Surrogate-model predictions

surrogate r2SCAN+rVV10 gives HoRh (110)/monoclinic BiVO<sub>4</sub> (11-1) (remark: this method failed a lab check: work of separation) a work of separation of 2.48 J/m2. surrogate r2SCAN+rVV10 predicts that TiSe (10-10)/HfRu (100) has a work of separation of 2.78 J/m2. surrogate r2SCAN+rVV10 predicts that FeAl<sub>3</sub>Si<sub>2</sub> (001)/TiAl<sub>3</sub> (001) has a work of separation of 3.55 J/m2. surrogate r2SCAN+rVV10 gives VB (010)/Hf (10-11) a work of separation of 5.23 J/m2. surrogate r2SCAN+rVV10 gives CuScS<sub>2</sub> (11-20)/TbNiSb (110) a work of separation of 1.47 J/m2. surrogate r2SCAN+rVV10 predicts that P63/mmc Mg(0001) on Fd-3m HfW2(100) has a work of separation of 3.01 J/m2. surrogate r2SCAN+rVV10 predicts that ScB<sub>2</sub> (0001)/GaGeTe (0001) (remark: this method failed a lab check: work of separation) has a work of separation of 1.2 J/m2. surrogate r2SCAN+rVV10 gives NdTe (100)/RbBr (100) (remark: this method failed a lab check: work of separation) a work of separation of 0.24 J/m2. surrogate r2SCAN+rVV10 predicts that PtTe (0001)/Ti<sub>2</sub>AlN (0001) has a work of separation of 2.67 J/m2. surrogate r2SCAN+rVV10 gives Ti (0001)/Sc<sub>2</sub>C (01-11) a work of separation of 3.06 J/m2. surrogate r2SCAN+rVV10 predicts that MgAu (100)/TaSb<sub>2</sub> (20-1) has a work of separation of 1.72 J/m2. surrogate r2SCAN+rVV10 gives Nd (0001)/HoTe (100) a work of separation of 1.44 J/m2. surrogate r2SCAN+rVV10 predicts that V<sub>2</sub>B<sub>3</sub> (010)/PtAs<sub>2</sub> (110) (remark: this method failed a lab check: work of separation) has a work of separation of 3.53 J/m2. surrogate r2SCAN+rVV10 gives Al(001) on RhSi(001) (FeSi structure) (remark: this method has passed no lab check, and failed one on pairs that react) a work of separation of 2.58 J/m2. surrogate r2SCAN+rVV10 predicts that bcc W (111)/ZrGeTe<sub>4</sub> (010) (remark: this method failed a lab check: work of separation) has a work of separation of 1.97 J/m2. surrogate r2SCAN+rVV10 predicts that Nb<sub>3</sub>B<sub>4</sub> (001)/SrCN<sub>2</sub> (01-12) (remark: this method failed a lab check: work of separation) has a work of separation of 1.26 J/m2. surrogate r2SCAN+rVV10 gives RhTe (10-11)/Hf<sub>5</sub>Ge<sub>3</sub> (0001) a work of separation of 3.4 J/m2. surrogate r2SCAN+rVV10 gives FeAl<sub>3</sub>Si<sub>2</sub> (001)/Ag<sub>2</sub>F (10-10) a work of separation of 3.05 J/m2. surrogate r2SCAN+rVV10 gives Pmmn RuB2(100) on I-42m Ag2BaGeS4(100) (remark: this method failed a lab check: work of separation) a work of separation of 1.46 J/m2. surrogate r2SCAN+rVV10 gives I-4 ZnAl2Te4(100) on Fm-3m SrF2(110) a work of separation of 0.17 J/m2. surrogate r2SCAN+rVV10 predicts that P4/mbm Ta3B2(111) on C2/m Nb2Se(001) has a work of separation of 2.88 J/m2. surrogate r2SCAN+rVV10 predicts that SrTe (100)/Cs<sub>2</sub>TeBr<sub>6</sub> (100) has a work of separation of 0.18 J/m2. surrogate r2SCAN+rVV10 predicts that an Au (111) coating on Si<sub>2</sub>N<sub>2</sub>O (010) (sinoite structure) (remark: this method failed its lab check) has a work of separation of 1.23 J/m2. surrogate r2SCAN+rVV10 predicts that SrPd<sub>2</sub> (111)/TmIn<sub>3</sub> (111) has a work of separation of 1.94 J/m2.